Within ML-r²SCAN, TaSn2 on Si(001), with segregated P is found to have an areal energy density of the interface of 0.86 J/m2.

Ca2CeSn6 (P4/mmm) was studied in ML-r²SCAN, where its bulk resistivity at room temperature equals 38.8 μΩ-cm.

Within ML-r²SCAN, Sc2VN6 (P6/mmm) is found to have a bulk modulus of 171 GPa.

A neutral gold-site vacancy (VAu) in Bi8Au3Ni (R-3) (Au-rich conditions) was studied in ML-r²SCAN, where its E_f equals 0.65 eV.

Within ML-r²SCAN+rVV10 with HSE06 band edges, t-ZrO2(001) with an orthorhombic Pd7Se4(010) overlayer, fit 2 (remark: this method failed a lab check) is found to have an Ec − EF at the interface of 1.67 eV.

Bi in Cu at 800 K was studied in ML-r²SCAN, where its Gibbs free energy of grain boundary segregation equals -1.01 eV.

Carbon-site manganese in CN (P63/mmc, hexagonal) was studied in an ML model of the study of a defect (r²SCAN+rVV10, against HSE06's band edges) (remark: further charges may be stable), where its defect formation enthalpy at mid-gap EF under the growth conditions most favourable to the defect equals 3.96 eV.

amorphous Fe76Mo17B7 was studied in ML-r²SCAN (remark: a learned potential made the glass), where its ρ equals 8.11 g/cm^3.

The (12-1) surface plane of ZnMg4S5 (P21) was studied in ML-RPBE, where its C adsorption energy (RPBE) equals 4.60 eV.

Within ML-r²SCAN+U+rVV10, V3Mn2Te3Br8 (P21/c) is found to have an E_form of -0.95 eV/atom.

Within ML-r²SCAN+rVV10, SnGeSeS (P21/m) is found to have a bulk modulus of 30.1 GPa.

Within ML-r²SCAN, the (001) surface of Ga2AlAsTe3 (Cm) is found to have a surface energy σ of 0.38 J/m2.

Within ML-r²SCAN+rVV10, ScZr6Co (C2/c) is found to have a predicted E_gap of 0.00 eV.

Within ML-r²SCAN, the (001) surface plane of GaCuBa (P4/nmm) is found to have a work function of 2.15 eV.

Sn2In4Ba (P42/mnm) was studied in ML-r²SCAN, where its E_form equals -0.27 eV/atom.

Within ML-r²SCAN+rVV10, the (10-1) surface plane of SbBr (C2/m) is found to have a surface energy σ of 0.18 J/m2.

Within ML-r²SCAN+rVV10, C8H9BO5 (I-43m) is found to have a mh of 8.3 mₑ.

The (10-10) surface of Zr5Sb3N (P63/mcm) was studied in ML-r²SCAN, where its work function equals 4.16 eV.

Within ML-r²SCAN, Ag5H5Br14Cl5F21 (P21212) is found to have a total (electronic + ionic) dielectric constant of 7.5.

Within ML-r²SCAN, a neutral La vacancy in Ca3LaCu2O8 (Amm2) (La-rich) is found to have an E_f of 12.50 eV.

amorphous B0.57Ti0.21Ge0.17Ba0.05O1.665 was studied in ML-r²SCAN+rVV10 (remark: a learned potential made the glass), where its elastic modulus (E) equals 46.3 GPa.

Within ML-r²SCAN+rVV10, amorphous Lu0.82Hf0.18O1.59 (remark: a learned potential made the glass) is found to have a ρ of 9.34 g/cm^3.

A tellurium-site vacancy (VTe) in Mg4Te3S (Pmn21) was studied in ML-HSE (remark: further charges may be stable), where its (0/1-) CTL above the VBM equals 3.07 eV.

AlInAg2Te4 (I-42m) was studied in ML-r²SCAN+rVV10, where its mh equals 0.51 mₑ.

Within ML-r²SCAN, Ag3BS3 (C2/c) is found to have a G-modulus of 10.5 GPa.

Within ML-r²SCAN+rVV10, the (0001) surface plane of IrPt2KSe6 (P-31m) is found to have an ionization energy of 3.47 eV.

ZnGeTe2 (P3m1) was studied in ML-r²SCAN and r²SCAN+rVV10, where its total (electronic + ionic) dielectric constant equals 44.9.

Within ML-r²SCAN+rVV10, C2NaNiN4O2 (C2/c) is found to have a mh of 7.1 mₑ.

amorphous As72Ga28 oxide was studied in ML-r²SCAN+rVV10 (remark: a learned potential made the glass), where its elastic modulus (E) equals 49.6 GPa.

Substitutional cesium on the strontium site (CsSr) in Zr4Ca3Sr3O14 (I4/mmm) was studied in an ML model of the study of a defect (r²SCAN, against HSE06's band edges) (remark: further charges may be stable), where its defect formation enthalpy at mid-gap EF under the growth conditions most favourable to the defect equals 0.48 eV.

The (102) surface plane of ZnIr4Y3 (P4/mmm) was studied in ML-r²SCAN, where its work function equals 3.59 eV.

Within ML-r²SCAN, a neutral nitrogen-site vacancy (VN) in rocksalt ruthenium nitride (N-rich conditions) is found to have an E_f of 0.29 eV.